Estimates for ideal, clean interfaces

orthorhombic NiSi (001) covered by body-centered cubic Ta (110) / ML-estimated r2SCAN+rVV10 / ideal work of separation (W_sep): 4.34 J/m2
tetragonal AlInAs2 (100) [zincblende (110)] covered by B2 SmRh (110) / ML-estimated r2SCAN+rVV10 (remark: this method failed a lab check: work of separation) / ideal work of separation (W_sep): 1.97 J/m2
MgCu2-type ZrW2 (110) covered by fluorite-type PtIn2 (110) / ML-estimated r2SCAN+rVV10 / ideal work of separation (W_sep): 3.41 J/m2
P21/m MoTe2(001) on P-62m Pd2Si(10-10) / ML-estimated r2SCAN+rVV10 / ideal work of separation (W_sep): 1.38 J/m2
orthorhombic perovskite NaMgF3 (101) covered by tetragonal Sr4As2O (001) / ML-estimated r2SCAN+rVV10 / ideal work of separation (W_sep): 0.58 J/m2
Pnma CaZrO3(010) on P4/nmm LiOH(001) / ML-estimated r2SCAN+rVV10 / ideal work of separation (W_sep): 0.88 J/m2
P42/mnm GeO2(110) on F-43m ScNiSb(110) / ML-estimated r2SCAN+rVV10 / ideal work of separation (W_sep): 1.8 J/m2
orthorhombic Nd2S3 (101) covered by cubic BaZrO3 (100) / ML-estimated r2SCAN+rVV10 / ideal work of separation (W_sep): 1.31 J/m2
hexagonal Hf3Al3C5 (0001) covered by hexagonal Ti2InN (0001) / ML-estimated r2SCAN+rVV10 / ideal work of separation (W_sep): 3.57 J/m2
rhombohedral TlBiS2 (0001) covered by cubic GeTe (111) / ML-estimated r2SCAN+rVV10 / ideal work of separation (W_sep): 0.51 J/m2
rhombohedral NaInSe2 (11-20) covered by hexagonal Zr (0001) / ML-estimated r2SCAN+rVV10 (remark: this method failed a lab check: work of separation) / ideal work of separation (W_sep): 2.34 J/m2
full-Heusler Co2FeAl (110) covered by cubic NiAl (110) / ML-estimated r2SCAN+rVV10 / ideal work of separation (W_sep): 4.59 J/m2